formula & space group & method & result \\
\hline
Y3Mg3PtPd2 & P-62m & ML-DFT (r2SCAN) & A^U 0.48 \\
Ti2SiSn & Ama2 & ML-DFT (r2SCAN) & estimated fundamental gap including spin–orbit effects 0.00 eV \\
Br₂H₄LiN & #141 & ML-r2SCAN shifted to the HSE06 gap & Δn (long-wavelength limit) 0.0139 \\
GaMg₂RbS₄ & #121 & ML-DFT (r2SCAN) & highest polar LO phonon frequency 416 cm^-1 \\
Ge₂HfO₆ & #2 & ML-r2SCAN+rVV10 & atomization energy per atom 6.01 eV per atom \\
O₈SnSr₆ & #225 & ML-DFT (r2SCAN) & average energy of the polar longitudinal-optic modes 56.7 meV \\
Al₃Ca₃Mg & #63 & ML-DFT (r2SCAN) & Im ε_inter at ħω = 1 eV 36.1 \\
Ag2MnTa2O7 & C2/m & ML-r2SCAN+rVV10 shifted to the HSE06 gap & 589 nm birefringence 0.069 \\
Al₁₅Au₉GeSr₄ & #166 & ML-DFT (r2SCAN) & Im ε_inter at ħω = 3 eV 13.8 \\
Fe₂O₅V & #15 & ML-r2SCAN+U and PBEsol+U & infrared intensity IIR of the strongest IR-active phonon 2155 km/mol \\
In₃RuSc₃Sn₂ & #189 & ML-DFT (r2SCAN) & R at λ = 450 nm 53.2 % \\
Ga₂AsP(100) [zincblende (110)] covered by silver(100), coincidence cell 2 & - & ML-r2SCAN+rVV10 & dipole potential step across the interface -0.47 eV \\